Ta0.06Nb0.94P0.95 exhibits an ML-estimated volume per atom of 15.8 Å³ per atom. MnSi2 exhibits an ML-estimated formation enthalpy of -0.28 eV/atom. Na1.6Cs0.4Hg3Ge2S8 exhibits an ML-estimated band gap of 3.0 eV. Sr(CdN)2 (I4/mcm) exhibits an ML-estimated lattice constant a of 3.81 angstroms. CoRhSb [#129] exhibits an ML-estimated hardness of 3.60 gigapascals. Co2O8SiSr3 exhibits an ML-estimated Debye temperature of 521 K. C12La21Ru8Sn7 exhibits an ML-estimated Debye temperature of 221 K. C2N3O2P (#2) exhibits an ML-estimated index of refraction of 1.4. TiCr1.6S0.4O8 exhibits an ML-estimated Debye temperature of 422 K. H8LaNa3O7 exhibits an ML-estimated volume per atom of 10.2 Å³ per atom. Ce0.01Lu0.99AlS3 exhibits an ML-estimated band gap of 3.3 eV. Re3Si4Y2 (#92) exhibits an ML-estimated lattice constant a of 9.2 angstroms. AgEuTe3Tl exhibits an ML-estimated hardness of 0.72 gigapascals. CrVS4 exhibits an ML-estimated band gap of 0.45 eV. Li2PtSr exhibits an ML-estimated Debye temperature of 191 K. Ba3F10Te exhibits an ML-estimated formation enthalpy of -3.34 eV/atom.